Estimates for ideal, clean interfaces

Pm-3m YMg(110) on Pm-3m ErMg(110) was studied in ML-r2SCAN+rVV10, where its ideal work of separation equals 2.23 J m-2.

the interface between Bi(0001) and SnO2(100) (rutile type) was studied in ML-r2SCAN+rVV10 (remark: this method failed a lab check: a work of adhesion's change between two substrates), where its ideal work of separation equals 0.51 J m-2.

Within ML-r2SCAN+rVV10, ZnPdF6(0001)/In6WO12(0001) is found to have an ideal work of separation of 0.64 J m-2.

the interface between Cu(111) and YSi(111) (CrB type) was studied in ML-r2SCAN+rVV10 (remark: this method has passed no lab check, and failed one on pairs that react), where its ideal work of separation equals 2.42 J m-2.

Within ML-r2SCAN+rVV10, Sr3BiN(110)/RuP2(010) is found to have an ideal work of separation of 1.18 J m-2.

Cu3PSe4(010)/YOF(0001) was studied in ML-r2SCAN+rVV10, where its ideal work of separation equals 0.34 J m-2.

Within ML-r2SCAN+rVV10, HfMo2(110)/LiZn(110) is found to have an ideal work of separation of 2.92 J m-2.

Cr3Si(110)/ScNiSb(110) was studied in ML-r2SCAN+rVV10 (remark: this method failed a lab check: work of separation), where its ideal work of separation equals 3.42 J m-2.

Within ML-r2SCAN+rVV10, CdCl2(0001)/Sm2O2S(01-11) is found to have an ideal work of separation of 0.34 J m-2.

Within ML-r2SCAN+rVV10, GdNbO4(010)/YCuO2(10-10) is found to have an ideal work of separation of 1.28 J m-2.

Within ML-r2SCAN+rVV10, P-6m2 TaN(10-10) on P-31m BaSb2O6(11-20) (remark: this method failed a lab check: work of separation) is found to have an ideal work of separation of 1.79 J m-2.

Within ML-r2SCAN+rVV10, GaSb(100)/CdZnTe2(100) [zincblende (110)] is found to have an ideal work of separation of 0.52 J m-2.

cubic C(111)/LuNiSb(110) was studied in ML-r2SCAN+rVV10, where its ideal work of separation equals 3.38 J m-2.

Pnnm Ti2Se(110) on Fm-3m Na2Se(110) was studied in ML-r2SCAN+rVV10 (remark: this method failed a lab check: work of separation), where its ideal work of separation equals 1.06 J m-2.

the interface between Pb(001) and CoSi(001) (FeSi type) was studied in ML-r2SCAN+rVV10 (remark: this method has passed no lab check, and failed one on pairs that react), where its ideal work of separation equals 1.54 J m-2.

Within ML-r2SCAN+rVV10, rhombohedral GeTe(11-20)/Ca2AsI(10-14) is found to have an ideal work of separation of 0.63 J m-2.

P4/mbm Nb3B2(110) on Im-3m Na(110) was studied in ML-r2SCAN+rVV10, where its ideal work of separation equals 1.55 J m-2.

Within ML-r2SCAN+rVV10, NbAs(001)/Ti5Al2C3(0001) is found to have an ideal work of separation of 4.13 J m-2.

CuRhO2(10-11)/InP(100) was studied in ML-r2SCAN+rVV10, where its ideal work of separation equals 2.18 J m-2.

Within ML-r2SCAN+rVV10, R-3 MgPSe3(0001) on Fm-3m Li2O(111) is found to have an ideal work of separation of 0.31 J m-2.

Within ML-r2SCAN+rVV10, HfSi(001)/Bi(01-12) is found to have an ideal work of separation of 1.44 J m-2.

Within ML-r2SCAN+rVV10, ZrW2(100)/NaH(100) (remark: this method failed a lab check: work of separation) is found to have an ideal work of separation of 1.38 J m-2.

Within ML-r2SCAN+rVV10, Hf5Al3N(0001)/La2GeI2(0001) (remark: this method failed a lab check: work of separation) is found to have an ideal work of separation of 0.97 J m-2.

the interface between Cu(111) and OsB2(110) (ruthenium diboride type) was studied in ML-r2SCAN+rVV10 (remark: this method has passed no lab check, and failed one on pairs that react), where its ideal work of separation equals 3.38 J m-2.

Within ML-r2SCAN+rVV10, Si(100)/BaCu2S2(001) is found to have an ideal work of separation of 1.82 J m-2.

Rh(111) on TiO2(110) (brookite structure) was studied in ML-r2SCAN+rVV10 (remark: this method failed a lab check: a work of adhesion's change between two substrates), where its ideal work of separation equals 1.23 J m-2.

Within ML-r2SCAN+rVV10, LaNi2(100)/Fe3Al(100) is found to have an ideal work of separation of 3.24 J m-2.

Within ML-r2SCAN+rVV10, In(101) on Co-ended CoSi(111) (FeSi structure) (remark: this method has passed no lab check, and failed one on pairs that react) is found to have an ideal work of separation of 2 J m-2.

Within ML-r2SCAN+rVV10, Ta(110)/Ir2Si(100) is found to have an ideal work of separation of 5.7 J m-2.

NdCd(110)/Ca3SnO(110) was studied in ML-r2SCAN+rVV10 (remark: this method failed a lab check: work of separation), where its ideal work of separation equals 1.13 J m-2.

Within ML-r2SCAN+rVV10, t-ZrO2(100)/Sb2Te3(0001) is found to have an ideal work of separation of 0.48 J m-2.

rhombohedral GeTe(11-20)/GeSb2Te4(0001) was studied in ML-r2SCAN+rVV10, where its ideal work of separation equals 0.34 J m-2.